# A fitted model's guesses for materials that may not exist

With ML-r2SCAN meta-GGA, we obtain for a (0 0 1)-oriented Br3Re2AgHg surface (P4/mmm) an adsorption energy E_ads of H at the r2SCAN level of 0.60 eV.
With ML-RPBE, we obtain for a (1 1 -1)-oriented ordered Ti0.5Zr0.5O2 surface (P2/c) an OOH adsorption energy (RPBE) of 4.41 eV.
With ML-RPBE, we obtain for the (101) surface of Mg2MnNbN4 (P2/m) a HCOO adsorption energy (RPBE) of -1.45 eV.
Calculations on a (1 1 1)-oriented ScSn3 surface (Pm-3m) with ML-r2SCAN meta-GGA yield an adsorption energy of OH calculated with the r²SCAN functional of -0.89 eV.
With an ML model of the study of adsorption in HSE06 (starting from r2SCAN's structures), we obtain for the (001) surface of NiCo4Ga5 (P4/mmm) an adsorption energy E_ads of CO calculated with the HSE06 hybrid functional of -1.55 eV.
Calculations on a (1 0 0)-oriented zinc iron oxide surface (Fd-3m) with ML-r2SCAN meta-GGA yield an adsorption energy E_ads of Cl at the r2SCAN level of -0.32 eV.
Calculations on a (0 0 1)-oriented Hf2ZrLa surface (Cmcm) with ML-RPBE yield a H adsorption energy (RPBE) of -0.89 eV.
With ML-r2SCAN meta-GGA, we obtain for a (0 1 0)-oriented ThTi6N2 surface (C2/m) an adsorption energy of OH calculated with the r²SCAN functional of -2.86 eV.
With ML-RPBE, we obtain for a (1 3 1)-oriented Sr7Ca3InCu4Ag surface (Cmmm) a H adsorption energy (RPBE) of -0.54 eV.
Calculations on a (1 0 0)-oriented cubic quadruple perovskite CdMn7O12 surface with ML-r2SCAN meta-GGA yield an adsorption energy E_ads of F at the r2SCAN level of -0.39 eV.
Calculations on a (0 0 1)-oriented Sc3Re2AsHg surface (P4/mmm) with ML-r2SCAN meta-GGA yield an adsorption energy E_ads of H at the r2SCAN level of -0.10 eV.
With an ML model of the study of adsorption in HSE06 (starting from r2SCAN's structures), we obtain for a (10-11)-oriented Hf2MgGa3 surface (R-3m) an E_ad of O using HSE06 of -1.99 eV.
With ML-r2SCAN meta-GGA, we obtain for the (112) surface of La2K3Bi3 (Pmmm) an adsorption energy E_ads of C at the r2SCAN level of 3.52 eV.
With an ML model of the study of adsorption in HSE06 (starting from r2SCAN's structures), we obtain for a (1 1 0)-oriented manganese aluminum surface (Pm-3m) an E_ad of Cl using HSE06 of -1.28 eV.
With ML-RPBE, we obtain for a (2 2 1)-oriented Rh3In surface (Pm-3m) a S adsorption energy (RPBE) of -1.72 eV.
With ML-RPBE, we obtain for a (1 1 0)-oriented gallium monoarsenide surface (F-43m) a Cl adsorption energy (RPBE) of -0.21 eV.
With ML-RPBE, we obtain for the (110) surface of Co4In3Te (Im-3m) a S adsorption energy (RPBE) of -1.37 eV.
Calculations on a (10-10)-oriented Mg5RuSn3 surface (P6_3/mcm) with ML-RPBE yield a CO adsorption energy (RPBE) of -0.82 eV.
Calculations on a (1 0 1)-oriented Sn3Cu4As4O2 surface (I4/mmm) with an ML model of the study of adsorption in HSE06 (starting from r2SCAN's structures) yield an E_ad of H using HSE06 of -0.51 eV.
With ML-RPBE, we obtain for a (0 0 1)-oriented C6H15NO4 surface (C2) a CO adsorption energy (RPBE) of -0.07 eV.
Calculations on a (10-14)-oriented SmIn(BO3)2 surface (R-3) with an ML model of the study of adsorption in HSE06+D4 (starting from r2SCAN's structures) yield a ΔE_ads of H (HSE06-D4) of 0.41 eV.
With ML-RPBE, we obtain for a (1 0 0)-oriented TiZn2Si surface (I4/mmm) a H adsorption energy (RPBE) of -0.18 eV.
Calculations on a (3 3 1)-oriented zinc metal surface (Fm-3m) with ML-RPBE yield an O adsorption energy (RPBE) of 0.56 eV.
Calculations on a (0 1 0)-oriented Y4Pt3Ga surface (Pmm2) with ML-r2SCAN meta-GGA yield an adsorption energy of OH calculated with the r²SCAN functional of -2.20 eV.